Calculated results with some random noise added

| Formula | Space group | System | Functional | Remark | Result |
|---|---|---|---|---|---|
| zircon, ZrSiO4 | - | P on Si's site next to a vacancy of O | approximate HSE06 | - | fixed-charge binding energy (q = -1) 1.38 eV |
| cubic Y2O3 | - | complex of Ca in place of one Y atom and a vacant Y site | approximate HSE06 | Ca_Y–v_Y(-4) may not be converged | binding energy (positive if they attract) (Fermi level at mid-gap) -1.1 eV |
| SiGe | F-43m | mobile interstitial Ta in the 0 charge state, ordered zinc-blende, unpaired electrons: 1 | approximate r2SCAN | If the spin changes on the way, to 3 unpaired electrons, the barrier in r2SCAN could be as low as 2.05 eV; If the spin changes on the way, to 3 unpaired electrons, the barrier in HSE06 could be as low as 2.01 eV | migration barrier (in all three dimensions) 1.99 eV |
| GaAs | - | Se_As with a neighbouring V_As carrying total charge -2, zinc-blende | approximate r2SCAN | - | migration barrier (in all three dimensions) 3.52 eV |
| C | Fd-3m | interstitial Zn atoms in charge state +2, diamond-cubic | approximate r2SCAN | - | migration energy (in all three dimensions) 0.99 eV |
| monoclinic HfO2 | - | Nb on the Hf sublattice immediately neighbouring the Lu-on-Hf substitution | approximate HSE06 | - | neutral-state association energy 3.6 eV |
| zinc-blende CdTe | - | Cl substituting for Te paired with Ga on the Cd sublattice at nearest-neighbour distance | approximate HSE06 | - | binding energy (positive if they attract) (Cl_Te(+1) + Ga_Cd(+1) → Cl_Te–Ga_Cd(+2)) -0.64 eV |
| baddeleyite (ZrO2) | - | H_i defect paired with Al on the Zr sublattice at nearest-neighbour distance | approximate HSE06 | - | ε(0/-2) above the valence band maximum 3.93 eV |